These calculated values have been blurred a little, so none is exact.

Modelling substitutional Sn on the Ge site at the GaAs/Ge(001) interface (1.55×10¹⁴ per cm²) with approximate r2SCAN meta-GGA, one finds that the change in the band discontinuities (GaAs minus germanium) is 0.00 eV.
The short answer is that the approximate r2SCAN with HSE06 band edges E_F − E_v at the interface for Nb3Os on 4H-SiC(000-1) (remark: this method failed its lab check) is 2.79 eV.
With the approximate r2SCAN meta-GGA functional, the binding energy E_b for (P(S)–Ti(Mo))′′′ from P(S)′ + Ti(Mo)′′ (isolated defects minus complex) for the Ti(Mo)-P(S) associate in 2H-molybdenum(IV) sulfide (remark: P_S–Ti_Mo(-3) may not be converged) works out to about -1.01 eV.
With approximate PBE0, the transition level ε(3+/+) measured from the VBM for N vacancy in Si2N2O (Cmc21) (remark: v_N(+3) can rearrange into a lower defect; v_N can rearrange into a lower defect) is 1.17 eV.
The intergranular segregation free energy for S in Au at 600 K, according to approximate r2SCAN meta-GGA, is about -0.59 eV.
What does approximate r2SCAN meta-GGA give for the 3D migration barrier of Au migration by the interstitial mechanism in Y3Al5O12 (Ia-3d, garnet, charge -1) (remark: r2SCAN's barrier changed by +0.37 eV from the smaller supercell to the larger, so it may not be converged in the cell's size; In r2SCAN a form with the displaced host atom further from the guest, or the host further rearranged, lies up to 0.9 eV below the lowest compact form)? about 0.90 eV.
The approximate r2SCAN+rVV10 value of the unrelaxed work of separation W_sep for 1L platinum ditelluride on a copper (111) electrode is about 1.37 J/m^2.
We consider the lanthanum scandate/potassium niobate heterojunction grown on KNbO3(001) (remark: this method failed a lab check: barrier for electrons), for which the approximate dielectric-dependent hybrid with spin–orbit coupling CBO (second layer relative to the first layer) is -3.2 eV.
Result for Ga(Zr) in monoclinic zirconium oxide (P21/c), approximate PBE0 level, transition level ε(0/-) measured from the VBM: 0.91 eV.
Modelling Au diffusing interstitially in zinc-blende boron monoarsenide (q = +1) with approximate HSE06 hybrid DFT, one finds that the 3D migration barrier is 0.6 eV.
The approximate r2SCAN meta-GGA value of the highest saddle-point energy for solute jumps for diffusion of P-site Se via P vacancies in zinc-blende indium monophosphide (q = +2) (remark: The guest and the vacancy have formal charges of one sign, so they may repel, and be kept together only by the definition) is about 2.71 eV.
Going by approximate r2SCAN+rVV10 with HSE06 band edges, the CBO (top layer relative to the bottom layer) for the PtSeTe/PtSTe vdW heterojunction should be about 0.1 eV.
